Surrogate-model predictions

## rutile GeO2, H–Ba complex (H_i–Ba_Ge)
surrogate HSE06 results
binding energy ((Ba_Ge–H_i)^{2+} formed from Ba_Ge^{1+} + H_i^{1+}, isolated defects minus complex): 0.48 eV

## zinc-blende ZnS, diffusion of interstitial W, charge state +2
ML-predicted r2SCAN results
migration barrier: 1.11 eV

## β-Ga2O3, diffusion of O-site Br via O vacancies, charge state +1
ML-predicted HSE06 results
migration barrier: 3.74 eV

## low quartz (SiO2), Li–Cu complex (Li_i–Cu_i)
estimated HSE06 results
binding energy (neutral defects, isolated defects minus complex): 4.14 eV

## rhombohedral AlLaO3, diffusion of interstitial Sn, charge state +4
ML-predicted r2SCAN results
migration barrier: 2.16 eV

## diamond cubic Si (space group Fd-3m, cubic), Li–O complex (Li_i–O_Si)
ML-HSE06 results
remark: shallow levels aren't counted
(0/1+) defect level above the top of the valence band: 0.65 eV

## wurtzite BeO, Y–Ta complex (Y_Be–Ta_Be)
ML-estimated HSE06 results
remark: shallow levels aren't counted
(1+/2+) defect level above the top of the valence band: 6.32 eV

## wurtzite AlN, Mn–Fe complex (Mn_Al–Fe_Al)
estimated HSE06 results
binding energy ((Fe_Al–Mn_Al)^{2-} formed from Fe_Al^{1-} + Mn_Al^{1-}, isolated defects minus complex): -0.37 eV

## bixbyite In2O3, N–F complex (N_i–F_i)
surrogate HSE06 results
binding energy ((F_i–N_i)^{0} formed from F_i^{1-} + N_i^{1+}, isolated defects minus complex): 0.84 eV

## hafnium zirconium oxide HfZrO4 (space group Pc, monoclinic), Zr–Ge complex (Zr_Hf–Ge_Zr), ordered alloy
ML-estimated HSE06 results
binding energy ((Ge_Zr–Zr_Hf)^{0} formed from Ge_Zr^{0} + Zr_Hf^{0}, isolated defects minus complex): 0.14 eV

## rutile SnO2 (space group P42/mnm, tetragonal), Fe–vacancy complex (Fe_i–V_Sn)
ML-predicted HSE06 results
remark: shallow levels aren't counted
(0/1+) defect level above the top of the valence band: 1.38 eV

## wurtzite GaN, diffusion of Ga-site As via Ga vacancies, charge state -3
estimated HSE06 results
migration barrier: 2.66 eV

## polar orthorhombic HfO2, diffusion of interstitial Mg, charge state 0
ML-estimated r2SCAN results
migration barrier: 1.87 eV

## alpha-Al2O3 (space group R-3c), Li on Al's site next to Sc on Al's site
ML-predicted HSE06 results
remark: shallow levels aren't counted
(0/1+) defect level above the top of the valence band: 0.73 eV

## 4H-SiC, S–Ga complex (S_Si–Ga_C)
ML-predicted HSE06 results
remark: shallow levels aren't counted
(1+/2+) defect level above the top of the valence band: 0.21 eV

## 2H-WS2, vacancy–Ge complex (V_S–Ge_W)
ML-HSE06 results
binding energy (EF at the CBM, isolated defects minus complex): 0.05 eV